rhombohedral K$_3$Ag$_3$As$_2$ [R$\bar{3}$m], beryllium interstitial defect, at the chemical potential limit most favorable to the defect by ML-r2SCAN+rVV10 with HSE06 band edges (remark: further charges may be stable) → ΔH$_f$ (E$_F$ = E$_{VBM}$ + E$_g$/2) 2.39 eV
tetragonal Al$_2$Po$_3$ [I4$_1$md] by ML-HSE06 hybrid DFT → ion-clamped dielectric constant 7.66
orthorhombic Ti$_3$Pt [Cmcm] by ML-PBEsol + spin-orbit coupling → room-temperature resistivity 87 micro-ohm cm
Zr4RhIr2 [I41/a] by ML-r2SCAN meta-GGA → enthalpy of formation -0.82 eV atom⁻¹
Nb$_5$Si$_3$(100) (I4/mcm) on a Zr$_3$GeO$_8$(001) (I$\bar{4}$2m) substrate by ML-r2SCAN+rVV10 with HSE06 band edges (remark: this method failed a lab check) → Schottky barrier Φ$_n$ 1.36 eV
orthorhombic Sr$_2$AlGaO$_5$ [Ima2], neutral oxygen vacancy, at the O-rich extreme by ML-r2SCAN meta-GGA → defect formation energy 4.82 eV
PdGe/AlGaN$_2$(10$\bar{1}$0) Schottky junction by ML-r2SCAN meta-GGA → specific interfacial energy 1.87 J/m^2
Si–Ba–B–O glass (24.5 at.% Si, 10 at.% Ba, 2.6 at.% B and 62.9 at.% O) by ML-r2SCAN+rVV10 (remark: a learned potential made the glass) → density (d) 3.34 g/cm^3